Surrogate-model predictions

Task: estimate the ML-predicted r2SCAN+rVV10 result for cubic TmAu(100) grown on tetragonal Nb3Si(110).
Answer: work of separation W_sep 3.6 J/m2

Task: estimate the ML-predicted r2SCAN+rVV10 result for C2/m Gd3BiO3(100) on Pbam PbZrO3(100).
Answer: work of separation W_sep 1.3 J/m2

Task: estimate the ML-predicted r2SCAN+rVV10 result for orthorhombic Ir3Si4(100) grown on cubic tantalum(110).
Answer: work of separation W_sep 4.3 J/m2

Task: estimate the ML-predicted r2SCAN+rVV10 result for tetragonal barium molybdate (001) grown on orthorhombic Sr3P4(110).
Answer: work of separation W_sep 0.9 J/m2

Task: estimate the ML-predicted r2SCAN+rVV10 result for Pnma Cr3C2(100) on Pnma LaLuO3(100) (remark: this method failed a lab check: work of separation).
Answer: work of separation W_sep 2.1 J/m2

Task: estimate the ML-predicted r2SCAN+rVV10 result for cubic calcium fluoride (111) grown on trigonal ThCu2P2(0001).
Answer: work of separation W_sep 0.9 J/m2

Q: What does ML-predicted r2SCAN+rVV10 give for cubic ZrRu(111) grown on tetragonal titanium aluminide (110)?
A: The work of separation W_sep is 4 J/m2.

Task: estimate the ML-predicted r2SCAN+rVV10 result for Fm-3m TiN(100) on I4/mcm Ba3TiS5(001) (remark: this method failed a lab check: work of separation).
Answer: work of separation W_sep 0.7 J/m2